Throughout this document, values are a machine-learned model's estimates of what the named functional would produce, not calculations or measurements. Some random noise has been added.

The short answer is that the ML-estimated r2SCAN+rVV10 work of separation (relaxed, with the impurity staying on whichever surface gives the lower energy) for a film of Nb(110) on N-ended ε-Fe2N-type Ta2N(-12-11) with Zr at 0.92 monolayer coverage at the interface (remark: this method has passed no lab check, and failed one on pairs that react) is about 3.9 J/m2.
For Os(0001) bonded to TiSi2(010) (C54 structure) with N at 11.1 atoms per nm² in between (remark: not checked against measurements), we find the ML-estimated r2SCAN work of separation (relaxed, with the impurity staying on whichever surface gives the lower energy) to be about 1.71 J/m².
ML-estimated r2SCAN predicts the interfacial work of separation for an interface holding an amount of S equivalent to 1/2 ML between Sn(100) and orthorhombic perovskite-type LaGaO3(120) (remark: not checked against measurements) to be 0.4 J/m².
Property: relaxed adhesion energy (work per area to split the interface, minimized over which surface keeps the impurity); system: Ni(111) on RuO2(110) (rutile structure) with C impurities at 1.0e15 cm⁻² where the two meet (remark: not checked against measurements); ML-estimated r2SCAN value: 1.6 J/m².
In the case of In(101) in contact with RuO2(110) (rutile structure) across an interface containing 3.1 F atoms per square nanometre (remark: not checked against measurements), the relaxed work of separation from ML-estimated r2SCAN is 1.8 J/m2.
For a system consisting of the Cu(111)/lithium niobate-type LiTaO3(10-10) junction incorporating Cl at 0.17 monolayer coverage (remark: not checked against measurements), the ML-estimated r2SCAN separation energy per unit area (after relaxation, impurity kept on the side that minimizes the energy) is about 0.3 J/m².
As for the interface between Sr(001) and litharge-type SnO(001) containing an amount of Cr equivalent to 2.67 ML (remark: this method failed a lab check: a work of adhesion's change between two substrates), the work of separation after relaxation with ML-estimated r2SCAN+rVV10 comes out at 0.50 J/m².
Modelling Co(0001) on rock salt-type LiF(001) with 11.1 atoms of Zr per square nanometre trapped beneath the film (remark: not checked against measurements) with ML-estimated r2SCAN, one finds that the relaxed separation energy per unit area is about 0.8 J/m2.
Next is Al(111) bonded to MoO2(010) (tugarinovite structure) with a sheet density of 1.2e15 F atoms per cm² in between (remark: not checked against measurements), where ML-estimated r2SCAN puts the relaxed interfacial work of separation at 1.49 J/m².
The table lists the ML-estimated r2SCAN+rVV10 interfacial work of separation for rock salt-type NbN(001) coated with NiAl(110), with 1.0e15 H atoms per square centimetre at the boundary (remark: this method has passed no lab check, and failed one on pairs that react) as 1.0 J/m2.
Within ML-estimated r2SCAN, the impurity-modified work of separation for a layer of Cu3Au(111) on a substrate of tetragonal zirconia-type ZrO2(101) with P at a coverage of 2/3 ML sandwiched between them (remark: not checked against measurements) comes to 0.2 J/m2.
The ML-estimated r2SCAN+rVV10 number for the film-substrate work of separation (including relaxation, with the impurity remaining on the surface where it is more stable) of the W(110)/Pd2Si(11-21) (Fe2P structure) boundary decorated with P at an areal density of 3.8 nm^-2 (remark: this method has passed no lab check, and failed one on pairs that react) is 2.53 J/m².
In this work, the relaxed separation work for Pd(001) on corundum-type Al2O3(11-20) with 8.4e14 atoms/cm² of S between them (remark: not checked against measurements) at the ML-estimated r2SCAN level is 0.2 J/m².
